All values below are estimates from a machine-learned model of what the named method would give, not calculations or measurements. Some random noise has been added.

If you need the interfacial segregation energy (energy at the preferred interface site, taking the semiconductor interior as zero) for the Au_i defect at the Si(110) face beneath a layer of Zr5Ge3 (remark: an idealized interface), ML-predicted r2SCAN gives -2.9 eV.
Note on interstitial H in the interfacial region of TaPt2/Si(001) (remark: an idealized interface): dopant segregation energy (best interface site relative to the semiconductor interior, negative if the interface is preferred) with ML-predicted r2SCAN is -1.86 eV.
For the segregation energy (best interface site versus semiconductor bulk, negative values favour pile-up) for the Cu interstitial at the buried interface of ZrRh3-covered Ge(110) (remark: an idealized interface), the ML-predicted r2SCAN value is -2.17 eV.
System: an interface between Re2P and Si(001) containing interstitial Co (remark: an idealized interface); functional: ML-predicted r2SCAN; dopant segregation energy (positive if the dopant prefers the semiconductor interior to every interface site): -2.25 eV.
Within the ML-predicted r2SCAN approximation, the segregation energy for Se at a site normally held by Si at the interface of La3In (relaxed from COD 1538828) on Si(001) (remark: an idealized interface) takes the value -3.5 eV.
Estimated bulk-to-interface transfer energy (dopant energy at the best interface site minus that in the semiconductor) for a single Cr interstitial in the interfacial region of TaSi2 (CrSi2 type)/SiGe(110) (remark: an idealized interface) (ML-predicted r2SCAN): -2.33 eV.
